# Machine-learning estimates for known or invented materials

We ran ML-r2SCAN meta-GGA on TaSiN₃ in P6₃/mmc and found that its shear modulus is 120 GPa.
We ran ML-r2SCAN meta-GGA on Mo₃CuHf₃C₅ in R3m and found that its shear modulus is 131 GPa.
When K5Pr6Au20S4 in P63/m is calculated with ML-GGA-PBEsol, the shear modulus is 22.6 GPa.
We ran ML-r2SCAN meta-GGA on Ta2AlInIr2 in P2/m and found that its shear modulus is 79 GPa.
We ran ML-r2SCAN meta-GGA on Sn₃Cr₃Ta₂Hf₂ in Pm3̄m and found that its shear modulus is 62 GPa.
We ran ML-r2SCAN meta-GGA on Zr₃Ho₄O₁₂ in P1̄ and found that its shear modulus is 82 GPa.
When PtNi₃Ga₄Zn₂Tb₄Ba₆ in P4̄2m is calculated with ML-r2SCAN meta-GGA, the shear modulus is 15.0 GPa.
We ran ML-r2SCAN+rVV10 on Nb₂Se in C2/m and found that its shear modulus is 62 GPa.